Predictions of a model fitted to DFT for materials that may not exist (not first-principles results)

crystal  space group  case  method  remark  result
cubic cobalt monosilicide (100) deposited on m-LaVO4 (011)  -  -  ML-r²SCAN+rVV10 with HSE06 band edges  this method failed a lab check  Schottky barrier Φ_n 0.9 eV
Ge1 Nb2 O7  No. 62  (011)-oriented surface  ML-r²SCAN+rVV10  -  valence band maximum below the vacuum level 7.9 eV
RbKCl2F2  I4mm  -  ML-hybrid DFT (HSE06)  -  predicted VBM–CBM gap 4.4 eV
Hf1 O4 Pb1  No. 65  (010)-oriented surface  ML-DFT (r2SCAN)  -  valence band maximum below the vacuum level 7.6 eV
K0.5Ag0.5TaO3/PbSn0.5Ti0.5O3 heterojunction grown on AgSbO3(001)  -  -  an ML model of a dielectric-dependent hybrid + spin-orbit coupling  this method failed a lab check  VBM of K0.5Ag0.5TaO3 relative to PbSn0.5Ti0.5O3 -0.6 eV
amorphous As29Si11Te49Se11  -  -  ML-r²SCAN+D3  a learned potential made the glass  formation energy 0.0 eV atom⁻¹
O2 Ti1  No. 14  Nb atom occupying a Ti lattice site  an ML model of the study of a defect (r²SCAN, against HSE06's band edges, with one trapped carrier's self-interaction removed)  further charges may be stable  energy of formation of the defect with the Fermi energy at the gap centre, in the growth limit that favours it -0.1 eV
KNa3SiO4  P-1  -  an ML model of an optimally tuned hybrid with spin-orbit coupling  -  predicted VBM–CBM gap 7.3 eV
nickel (001)/sodium tantalate (001) (orthorhombic perovskite structure) stack  -  -  ML-r²SCAN+rVV10 with HSE06 band edges  -  Schottky barrier Φ_n 0.4 eV
O18 Sr5 Te2 W3  No. 1  -  ML-DFT (r2SCAN)  -  static k value 15
film of yttrium monoselenide on c-BN (001)  -  -  ML-DFT (r2SCAN)  -  interfacial energy per unit area (γ_int) 3.1 J/m2
Be4 Ga1 La5 Sn15  No. 1  -  ML-DFT (r2SCAN)  -  K_0 59 GPa